Q: What does ML-r2SCAN+rVV10 with HSE06 band edges give for a Bi(0001) contact to 1L-GeS (remark: this method failed a lab check)?
A: The ΦBn is 1.06 eV.

Q: What does ML-r2SCAN with HSE06 band edges give for a vacancy on the Ge sublattice (V_Ge) in ZrY2GeSe6 (R-3m, rhombohedral) (remark: further charges may be stable)?
A: The (0/-) level relative to the valence band maximum is 0.08 eV.

Task: estimate the ML-HSE06 + spin-orbit coupling result for the junction between In0.5625Ga0.4375P0.25Sb0.75 and InAlSb (6.25% In) on GaSb(001) (remark: this method failed a lab check).
Answer: valence band offset Ev(In0.5625Ga0.4375P0.25Sb0.75) − Ev(In0.0625Al0.9375Sb) 0.28 eV

Q: What does ML-DD-RSH-CAM give for a vacancy on the Gd sublattice (V_Gd) in TaGdON2 (Pna2_1, orthorhombic) (remark: further charges may be stable)?
A: The (0/-) level relative to the valence band maximum is 1.01 eV.

Q: What does an ML model of a dielectric-dependent hybrid + spin-orbit coupling give for Ba0.5Pb0.5HfO3/CaSnO3 on Ba0.5Pb0.5TiO3(001) (remark: this method failed a lab check)?
A: The conduction band offset Ec(CaSnO3) − Ec(Ba0.5Pb0.5HfO3) is -0.25 eV.

Task: estimate the ML-r²SCAN result for Ru25Co2V30Mn3 (P3m1, trigonal).
Answer: estimated band-gap energy 0.00 eV

Task: estimate the ML-r2SCAN+rVV10 result for Pnma SrZrO3(001) on F-43m ScAuSn(110) (remark: this method failed a lab check).
Answer: work of separation 2.00 J/m^2

Task: estimate the ML-r2SCAN+rVV10 result for GaHgAgSe3 (P-1, triclinic).
Answer: estimated band-gap energy 0.31 eV

Q: What does ML-r²SCAN give for the (01-12) surface of Cu4V9 (R-3m)?
A: The surface formation energy is 2.34 J/m^2.

Task: estimate the ML-r²SCAN result for the (211) Zr2ScN3 surface (Immm, orthorhombic).
Answer: surface formation energy 1.88 J/m^2

Task: estimate the ML-r2SCAN with HSE06's shift result for glassy magnesium zirconium aluminum oxynitride (Zr/(Mg+Zr+Al) = 0.26, Al/(Mg+Zr+Al) = 0.05, N/(N+O) = 0.72) (remark: a learned potential made the glass; this method failed a lab check).
Answer: estimated band gap energy by the Tauc method 2.99 eV

Q: What does ML-r²SCAN give for MgRb2H2F2 (I4/mmm, tetragonal)?
A: The estimated band-gap energy is 4.27 eV.

Q: What does ML-r2SCAN+rVV10 give for the (001) surface of HfTiIr6O2 (I4/mmm)?
A: The electron work function is 5.20 eV.

Task: estimate the ML-GW (G₀W₀@r2SCAN) result for YLiO2 (Pna2_1, orthorhombic).
Answer: estimated band-gap energy 6.72 eV

Task: estimate the ML-r²SCAN result for crystalline Mo3TiC4 deposited on SiO2 (remark: a learned potential made the glass).
Answer: work of separation W_sep without relaxation 0.50 J/m^2

Task: estimate the ML-r²SCAN result for the (01-1) GaMgO5As surface (P-1, triclinic) (from the bulk band edges).
Answer: valence band maximum below the vacuum level 8.34 eV

Task: estimate the ML-r²SCAN result for Co2Mg9Br (R3m).
Answer: formation energy per atom -0.07 eV/atom

Q: What does ML-r²SCAN give for the (001) Sn9Zr3Ge2O28 surface (P-1, triclinic)?
A: The valence band maximum below the vacuum level is 7.36 eV.

Task: estimate the ML-r2SCAN with HSE06 band edges result for GaN(000-1) with a VIr overlayer (remark: this method failed a lab check).
Answer: ΦBn 0.53 eV

Q: What does ML-r²SCAN give for Ir6CoZn2Al5Y4 (C2/m, monoclinic)?
A: The free-carrier plasma frequency is 2.80 eV.

Q: What does ML-r²SCAN give for the (010) Mg2SbN3 surface (Cmc2_1, orthorhombic) (from the bulk band edges)?
A: The valence band maximum below the vacuum level is 5.42 eV.

Q: What does ML-r²SCAN give for the (112) surface of Li14MgF16 (I4/mmm)?
A: The surface formation energy is 0.64 J/m^2.

Task: estimate the ML-r2SCAN+D3 result for glassy Ga0.13Ge0.08Te0.09Se0.7 (remark: a learned potential made the glass).
Answer: formation energy -0.18 eV/atom

Q: What does ML-r²SCAN give for the (401) Gd4Nd12Ra3Se4O23 surface (P2_1, monoclinic)?
A: The surface formation energy is 0.90 J/m^2.

Task: estimate the ML-r2SCAN+rVV10 with HSE06 band edges result for the AgInSe2(103)/WSe2(0001) heterojunction.
Answer: valence band offset Ev(AgInSe2) − Ev(WSe2) -0.56 eV

Q: What does ML-r2SCAN+rVV10 with HSE06 band edges give for Nb2O5(100) with an Au(111) overlayer (remark: this method failed a lab check)?
A: The ΦBn is 0.34 eV.

Q: What does ML-r²SCAN give for Ta2BaO6 (Pbam, orthorhombic)?
A: The conduction-band effective mass is 1.13 m_0.

Task: estimate the ML-r²SCAN result for ordered Mg0.2Zn0.8O (Cmc2_1, orthorhombic) (temperature: 300).
Answer: lattice contribution to the thermal conductivity at 300 K (directional average, single isotope per element, r2SCAN + BTE) 27.3 W/m·K

Q: What does ML-r²SCAN give for O-terminated diamond(110) with a V2AlC overlayer?
A: The interface energy is -3.82 J/m^2.

Q: What does ML-r²SCAN give for Ti3W deposited on Al2O3, with 2 interfacial O atoms per nm² (remark: a learned potential made the glass; this method failed a lab check)?
A: The effective work function of the metal on the dielectric is 3.75 eV.

Q: What does ML-r2SCAN+rVV10 give for In2AgLiTe4 (P222_1, orthorhombic) (temperature: 300)?
A: The lattice contribution to the thermal conductivity at 300 K (directional average, single isotope per element, r2SCAN + BTE) is 1.87 W/m·K.

Q: What does ML-r2SCAN+rVV10 give for glassy silicon boron lanthanum oxynitride (B/(Si+B+La) = 0.34, La/(Si+B+La) = 0.22, N/(N+O) = 0.4) (remark: a learned potential made the glass)?
A: The density (d) is 3.62 g/cm3.